BaPdS2 (110) [Cmcm]/ZnO (0001)A [P6_3mc] stack; ML-r²SCAN+rVV10; shortest film–substrate distance: 2.29 Å
Mg4Ni2Al in R-3m; ML-r2SCAN meta-GGA; −ε′/ε″ (633 nm): 0.30